tetragonal SnRaNa2S4 [I-42m] / ML-QSGW / estimated band gap: 4.94 eV
tetragonal YIn2F5 [P4/mmm] / ML-hybrid DFT (HSE06) / estimated band gap: 3.15 eV
rhombohedral FeRbN2 [R-3] / ML-hybrid DFT (HSE06) / estimated band gap: 0.90 eV
tetragonal Mn4OF6 [P42/nmc] / ML-hybrid DFT (HSE06) / estimated band gap: 4.19 eV
trigonal lithium hexahydroxoplatinate(IV) (Li2Pt(OH)6) [P-3] / ML-hybrid DFT (HSE06) / estimated band gap: 4.55 eV
tetragonal GaAuRh2 [P4/mmm] / ML-hybrid DFT (HSE06) / estimated band gap: 0.00 eV
tetragonal NpBiPbO6 [P42nm] / ML-hybrid DFT (HSE06) / estimated band gap: 2.42 eV
rhombohedral CuCrC2O6 [R-3] / ML-hybrid DFT (HSE06) / estimated band gap: 2.78 eV
trigonal NpCs2F6 [P-31m] / ML-hybrid DFT (HSE06) / estimated band gap: 4.18 eV
trigonal Nb2LiSe4 [P-3m1] / ML-hybrid DFT (HSE06) / estimated band gap: 0.00 eV
triclinic BaNa10TaSbMo2S18 [P-1] / ML-hybrid DFT (HSE06) / estimated band gap: 2.01 eV
monoclinic Bi5LiS8 [Cm] / an ML model of an optimally tuned hybrid with spin-orbit coupling / estimated band gap: 1.16 eV